Approximate values from a learned model for materials that may not exist:

We ran ML-DFT (r2SCAN) on Sr8La6Ti3O25 (space group P1) and found that its estimated Eg^dir is 2.69 eV.